Surrogate-model predictions

NiSi(011)/ScAlCO(01-12); estimated r²SCAN+rVV10 (remark: this method failed a lab check: work of separation); W_sep: 1.73 J/m^2
Li(111)/CuAlS2(101); estimated r²SCAN+rVV10 (remark: this method failed a lab check: work of separation); W_sep: 1.5 J/m^2
Ti8C5(01-15)/Nb(100); estimated r²SCAN+rVV10; W_sep: 3.53 J/m^2
interface between Sr(111) and thortveitite-structured Y2Si2O7(110); estimated r²SCAN+rVV10 (remark: this method failed a lab check: a work of adhesion's change between two substrates); W_sep: 0.81 J/m^2
I4/mmm SrGa4(103) on P-3m1 SrZn2As2(10-11); estimated r²SCAN+rVV10 (remark: this method failed a lab check: work of separation); W_sep: 1.02 J/m^2
ErMg(100)/LaGa2(10-12); estimated r²SCAN+rVV10; W_sep: 2.42 J/m^2
PtSn2(111)/LaNi2(111); estimated r²SCAN+rVV10; W_sep: 1.94 J/m^2
Cu3Au(110)/Si2N2O(100); estimated r²SCAN+rVV10 (remark: this method failed a lab check: work of separation); W_sep: 2.24 J/m^2
interface between Ba(110) and TaN-terminated ε-Fe2N-structured Ta2N(−12−11); estimated r²SCAN+rVV10 (remark: this method has passed no lab check, and failed one on pairs that react); W_sep: 1.69 J/m^2
WP2(010)/MgPd(110); estimated r²SCAN+rVV10; W_sep: 1.9 J/m^2
LaB6(111)/VN(100); estimated r²SCAN+rVV10; W_sep: 1.31 J/m^2
ScPdSb(110)/ZnO(0001)B; estimated r²SCAN+rVV10; W_sep: 2.03 J/m^2